Estimates, from a fitted model

For each compound: ML-estimated elastic constant c12 [GPa]; ML-estimated hardness [GPa]; ML-estimated atomic volume Ω [Å³]; ML-estimated thermal conductivity [W/(m K)]
Nb<sub>0.79</sub>Hf<sub>0.21</sub> (No. 229) is 121 1.7 18.85 23
Pt<sub>0.24</sub>Rh<sub>0.76</sub> is 205 1.0 14.04 120
Rb<sub>0.7</sub>Cs<sub>0.3</sub>CdF<sub>3</sub> is 38.9 1.5 17.16 2.2
Co<sub>0.8</sub>Al<sub>2.2</sub>O<sub>4</sub> is 166 17 9.39 9
V3Sm4 is 29.0 1.8 24.7 1.7
MnBe<sub>2</sub>La<sub>2</sub>O<sub>7</sub> is 115 9 11.09 3.2
Na<sub>0.9</sub>Cs<sub>0.1</sub>I is 8.3 0.18 36.3 1.0
CeB<sub>4.8</sub>Ti<sub>1.2</sub> is 42.2 23 10.58 33
Fe0.62Ni0.38 is 117 1.9 11.88 69
Se2C is 4.38 1.1 29.3 4.4
SiBr<sub>3.2</sub>Cl<sub>0.8</sub> is 4.23 0.65 33.9 0.8
Yb<sub>0.05</sub>Mg<sub>0.95</sub>Hg is 40.9 1.7 20.9 40